crystal  symmetry  theory  interband part of Im ε(ω) at a photon energy of 1.25 eV
Nb₂PtZn₃  P6₃/mmc  ML-r2SCAN  35.0
NdPtIn  Pnma  ML-r2SCAN  29.9
Y₂₄Hf₅Mg₄In₄  Pmm2  ML-r2SCAN  30.5
Y₆RhCu₅  Cmmm  ML-r2SCAN  12.4
ordered Zr₀.₅Hf₀.₅Si₂  Amm2  ML-r2SCAN  25.6
Hf₂Ge  I4/mmm  ML-r2SCAN  23.5
Sr₃Pt₄Bi₄  P-42₁m  ML-r2SCAN+rVV10  20.4
Ca₃Hf₁₄Al₇TlRu₇  Fm-3m  ML-r2SCAN  26.7
F₂MgAu₃Sb₄  P-4m2  ML-r2SCAN+rVV10  16.6
SrLa₂W₆  P-6m2  ML-r2SCAN  28.7
Sr₂Rh  Fm-3m  ML-r2SCAN  13.1
Hf₂Pd₂Zn₃  C2/m  ML-r2SCAN  31.6
Sr₄Cu₈Bi₁₅Pt₆  P6₃mc  ML-r2SCAN+rVV10  30.9
Ca₂Rh₃Fe₄  Fmmm  ML-r2SCAN  32.4
AgAu5Zn4  P4/mmm  ML-r2SCAN  10.6
Ti3Ni2Pd  C2  ML-r2SCAN  32.2